# Properties predicted by machine learning for possibly hypothetical materials

ML-r2SCAN and r2SCAN+rVV10 gives Al5AgSe7S (P1) a static dielectric constant of 7.8. ML-DFT-r2SCAN gives CaLa14SnPt7O31 (Pbca, no. 61) (at 300 K) an isotopically pure lattice thermal conductivity of 3.22 W/m·K. ML-DFT-HSE06 predicts that Sr2CoPdO4 (Pm, no. 6) has an electronic contribution to the dielectric constant of 5.22. ML-BEEF-vdW, on RPBE's structures gives Ti3Ni4Zn (0001) (R-3m, no. 166) an energy of adsorption E_ad of hydrogen at the BEEF-vdW level of -0.33 eV. ML-DFT-HSE06 predicts that amorphous 44SiO2-36.9MgO-10.7Al2O3-8.3Y2O3 (mol%) (remark: a learned potential made the glass) has an estimated electronic gap counting tail states of 5.46 eV. ML-r2SCAN+rVV10 on a learned potential's paths predicts that Te migration by the vacancy mechanism in La2PdTe3 (Pnma) (charge: 2, path: the easiest) has a migration barrier E_m of 0.98 eV. ML-HSE06 with spin–orbit coupling predicts that GaAs0.1875Sb0.8125/In0.3125Al0.6875As0.5Sb0.5 on InP(001) (remark: this method failed a lab check) has a conduction-band edge of In0.3125Al0.6875As0.5Sb0.5 above that of GaAs0.1875Sb0.8125 of 0.25 eV. ML-DFT-r2SCAN gives Co57Fe33B10 glass (remark: a learned potential made the glass) a mass density ρ_m of 8.19 g/cm3. ML-DFT-r2SCAN gives TiEr2NbB4 (Pmm2) a shear modulus of 113 GPa. ML-r2SCAN+D3 predicts that amorphous As11Te66Se23 (remark: a learned potential made the glass) has a formation energy of 0.09 eV atom⁻¹. ML-r2SCAN+U gives AgFe3(H2AsO4)(AsO4)2 (C2/c) an effective mass of holes of 20.7 m₀. ML-r2SCAN+rVV10 gives Cu2SiSe4 (001) (I-42m, no. 121) a work function Φ of 5.83 eV. ML-r2SCAN+rVV10 with HSE06 band edges predicts that R-3m RbSmO2(10-14) on F-43m GaAs(110) (remark: 4f levels left out) has a valence-band edge of RbSmO2 above that of GaAs of -1.53 eV. ML-DFT-r2SCAN predicts that ReRuB2 (P-6m2, no. 187) has a bulk elastic modulus of 344 GPa. ML-GW (G₀W₀@r2SCAN) gives BaCd2Te3 (Cmcm, no. 63) an estimated bandgap of 2.28 eV. ML-r2SCAN+rVV10 predicts that amorphous Ta oxynitride with 43% N (remark: a learned potential made the glass) has a modulus of elasticity in tension of 139 GPa. an ML model of a dielectric-dependent hybrid with spin–orbit coupling predicts that BaTiO3/Sr0.5Pb0.5Sn0.75Ti0.25O3 on SrTiO3(001) (remark: this method failed a lab check) has a conduction-band edge of Sr0.5Pb0.5Sn0.75Ti0.25O3 above that of BaTiO3 of 1.21 eV. ML-DFT-r2SCAN gives HfGa2CoCu2Sn3 (Amm2) an estimated bandgap of 0.00 eV. ML-DFT-HSE06 gives Sr2ZrVO6 (I4/mmm, no. 139) an electronic contribution to the dielectric constant of 4.69. ML-r2SCAN+rVV10 with HSE06 band edges gives the Pd (100)/1L-h-BN junction (remark: this method failed a lab check) an electron Schottky barrier of 2.88 eV. ML-DFT-r2SCAN gives Ti3VTcFeO (I41md, no. 109) a formation energy from the elements of -1.02 eV atom⁻¹. ML-DFT-r2SCAN predicts that Lu/InP (100) has an energy per unit interface area of -3.23 J m⁻². ML-r2SCAN+rVV10 predicts that monolayer antimonene on Ru(10-10) has an unrelaxed separation energy per unit area of 3.65 J m⁻². ML-DFT-r2SCAN predicts that amorphous As25Ge19Te38Se18 (remark: a learned potential made the glass) has an ε(0) of 17.4. ML-r2SCAN+rVV10 gives an Au (111)/Nb5Te4 (100) stack (remark: this method failed a lab check) an ideal work of separation (W_sep) of 0.91 J m⁻². ML-r2SCAN+U predicts that CsCo(SO4)2 (C2/m) has an effective mass of holes of 4.9 m₀. ML-HSE06 with spin–orbit coupling predicts that GaAs0.0625P0.8125Sb0.125/Si0.4375Ge0.46875Sn0.09375 on Ge(001) (remark: this method failed a lab check) has a valence-band edge of GaAs0.0625P0.8125Sb0.125 above that of Si0.4375Ge0.46875Sn0.09375 of -0.32 eV. ML-r2SCAN+rVV10 predicts that amorphous Al0.64Si0.36O0.966N0.476 (remark: a learned potential made the glass) has a modulus of elasticity in tension of 168 GPa. ML-DFT-r2SCAN predicts that amorphous La0.43Si0.43Y0.14O0.875N0.56 (remark: a learned potential made the glass) has a formation energy of -2.63 eV atom⁻¹. ML-DFT-r2SCAN gives the (0001) surface of La2Pd6P (R-3m) a specific surface energy of 1.10 J m⁻². ML-r2SCAN+rVV10 gives a TiO2 (100) [P42/mnm]/Ca2Sn (001) stack (remark: this method failed a lab check) an ideal work of separation (W_sep) of 1.46 J m⁻². ML-r2SCAN+rVV10 gives amorphous 92Nb2O5-8Ta2O5 (mol%) (remark: a learned potential made the glass) a formation energy of -2.86 eV atom⁻¹.